compound & space group & system & functional & remark & result \\
\hline
Fm-3m Co2FeSi (111)/R-3m KLaO2 (10-14) interface & - & - & ML-r2SCAN+rVV10 with HSE06 band edges & this method failed a lab check & barrier height Φ_Bn 1.58 eV \\
Ba0.5Sr0.5Hf0.5Sn0.5O3/La0.5Bi0.5ScO3 on SrZrO3(001) & - & - & an ML model of a dielectric-dependent hybrid+SOC & this method failed a lab check & barrier height for electrons going from Ba0.5Sr0.5Hf0.5Sn0.5O3 to La0.5Bi0.5ScO3 -1.53 eV \\
TlPbCuGeO4 & P21/c & (11-1) surface, from the bulk band edges & ML-r2SCAN+U & - & ionization energy 4.93 eV \\
SnW2O8 & P213 & - & ML-r2SCANh & - & optical dielectric constant 3.06 \\